compound	symmetry	functional	highest plasma frequency [eV]
Y3Ru2Cu	P4/mmm	ML-r²SCAN	4.96
HfTa$_{5}$Mn$_{2}$	Cm	ML-r²SCAN	4.50
Ni$_{3}$Ir$_{2}$Cr$_{2}$	C2/m	ML-r²SCAN	3.23
ZrTiZn$_{2}$Ir$_{2}$	I$\bar{4}$2m	ML-r²SCAN	3.64